Crystal & Space group & System & Functional & Remark & Transition level below conduction band (0/-1) [eV] \\
\hline
Ge7Si9 & Pm & Al on Ge's site & ML-r2SCAN with HSE06 band edges & further charges may be stable & 0.9 \\
SrGeF$_6$ & No. 166 & chromium substitutional on germanium & ML-DD-RSH-CAM & further charges may be stable & 5.2 \\
Ba$_2$Ga$_2$(B$_2$O$_5$)(BO$_3$)$_2$ & No. 15 & barium vacancy & ML-HSE06 & further charges may be stable & 5.0 \\
CoAs$_3$ & No. 204 & hydrogen interstitial & ML-r2SCAN with HSE06 band edges & further charges may be stable & 0.4 \\
Bi$_2$SeS$_2$ & No. 62 & sulfur antisite on the selenium site & ML-HSE06 & further charges may be stable & 0.0 \\
BaAgTeF & No. 129 & dysprosium substitutional on silver & ML-DD-RSH-CAM & further charges may be stable; 4f levels left out & 0.4 \\
CdBi2 & I4122 & Bi vacancy & ML-HSE06 & further charges may be stable & 0.0 \\
As$_2$Se$_3$ & No. 14 & bromine substitutional on selenium & ML-HSE06 & further charges may be stable & 0.5 \\
B$_2$WO$_6$ & No. 19 & hydrogen interstitial & ML-r2SCAN with HSE06 band edges & further charges may be stable & 0.4 \\
IrSb2 & P21/c & O on Sb's site & ML-DD-RSH-CAM & further charges may be stable & 0.3 \\
GeSe$_2$ & No. 72 & bismuth substitutional on germanium & ML-HSE06 & further charges may be stable & 0.9 \\
Rb$_2$WO$_4$ & No. 12 & cobalt substitutional on tungsten & ML-HSE06 & further charges may be stable & 3.2 \\